Approximate values from a learned model for real and hypothetical materials (not first-principles results).

1. tetragonal Na₂MgHfO₄ (sodium magnesium hafnium oxide) (P4̄m2): an ML model of an optimally tuned hybrid with spin-orbit coupling predicted Eg 6.43 eV
2. rhombohedral CoPb₂TeO₆ (R3̄): ML-HSE06 predicted Eg 3.34 eV
3. Gd3Ga5O12 (Ia-3d): ML-HSE06 predicted Eg 5.16 eV
4. tetragonal Sr₂VAlO₆ (strontium vanadium aluminum oxide) (P4/mmm): ML-HSE06 predicted Eg 1.92 eV
5. KZnSb (P63/mmc): ML-HSE06 predicted Eg 1.22 eV
6. rhombohedral Ge₄SbPSe₄ (R3m): ML-HSE06 predicted Eg 0.27 eV
7. tetragonal HfRbFr₂OF₅ (I4mm): ML-HSE06 predicted Eg 5.91 eV
8. monoclinic MgCdS₂ (magnesium cadmium sulfide) (Cm): ML-GW (G0W0@r2SCAN) predicted Eg 3.75 eV
9. hexagonal Y₅Al₃O₁₃ (yttrium aluminum oxide) (P6₃/m): ML-HSE06 predicted Eg 3.39 eV
10. orthorhombic Sr₃AsYO₃ (Pca2₁): ML-DD-r2SCANH with spin-orbit coupling predicted Eg 2.61 eV
11. monoclinic LaInTe₃ (lanthanum indium telluride) (Cm): ML-HSE06 predicted Eg 0.90 eV
12. triclinic Pb₃Ga₄Cr₂LuNaO₂₀ (P1): ML-evGW0 predicted Eg 3.00 eV
13. monoclinic Al₄GaN₅ (aluminum gallium nitride) (Cc): ML-DD-r2SCANH with spin-orbit coupling predicted Eg 5.87 eV
14. tetragonal Li₂CdI₄ (lithium cadmium iodide) (P4₁22): ML-HSE06 predicted Eg 3.50 eV
15. BaMo2O7 (P-3): ML-HSE06 predicted Eg 4.66 eV
16. triclinic SnIn₃AlTe₃Se₄ (P1̄): ML-HSE06 predicted Eg 1.80 eV
17. tetragonal NaGaSiSnSe₅ (P4/mmm): an ML model of an optimally tuned hybrid with spin-orbit coupling predicted Eg 1.67 eV
18. tetragonal LiCdWF₈ (lithium cadmium tungsten fluoride) (I4̄): ML-HSE06 predicted Eg 2.46 eV
19. Na12Ti11TcO35F (P1): ML-HSE06 predicted Eg 2.34 eV
20. ScAgTe2 (P2/m): ML-HSE06 predicted Eg 0.82 eV
21. orthorhombic Ga-Co-Pd-Au compound Ga₃Co₄Pd₈Au (Immm): ML-HSE06 predicted Eg 0.00 eV
22. tetragonal Y-Pd-Sn compound YPd₆Sn (P4/mmm): ML-HSE06 predicted Eg 0.00 eV
23. monoclinic Hf₂Ge₆P₄RuPt₂ (P2₁): an ML model of an optimally tuned hybrid with spin-orbit coupling predicted Eg 0.55 eV
24. hexagonal Ti₄AlSi₂N₈ (P6₃mc): ML-HSE06 predicted Eg 0.00 eV